1. NdGd2Sc7O15 [I-4]: ML-r²SCAN electron effective mass 3.1 m_e
2. Zr3AlCr2Ru [P-6c2]: ML-r²SCAN α_V/3 at 300 K 8.8 10⁻⁶/K
3. GeP2Se5 [P21], (10-1) surface: ML-r²SCAN specific surface energy 0.10 J m-2
4. rhombohedral CaY3Ni8 intermetallic [R3m]: ML-r²SCAN Drude plasma energy ħΩ_p 2.88 eV